Estimates, from a fitted model

compound | ML-estimated melting point [kelvins]
MnTeSe (P-1): 1125
MnAl₂FeS₆: 1232
Y₂O₂Te (No. 71): 2243
Rb₅YbMo₄O₁₆: 1299
H3RbO2: 522
TbAuCl6: 624
MnZn₂: 1155
SnHg: 426
La3VSn3Re: 1612
ZrPbSe3: 1331
Ge₃Te: 786
EuZr2: 1439
Zr2O5: 2351
ZrIn (Fm-3m): 1857
Hf₅₇Mn₁₃: 1769
Cs₁₅Nd₃Zn₂Br₂₈: 910
Pb0.87Cd0.13F2: 994
Rb₃GaSb₂: 868
TiRh0.8075Ni2.4225: 1637
Mn₀.₀₂₁₅Co₀.₀₆₄₅Sn₀.₆₄₁Ge₀.₂₇₃Se: 827
MgAl: 885
CaCu₁.₈₆P₁.₉S₀.₁: 1419
Fe₃Ni₂₈: 1669
PtI₂: 798
K₀.₁₈Cs₀.₈₂Cl: 884
Ba3B6Li2O13: 1317
LiCd2: 740
CuBi(ClSe₃)₂: 674
Nd₃ErFe₃CoSi₁₀: 1543
Br₅Sb: 317
TbBi₂: 1337
N₃O₆P: 359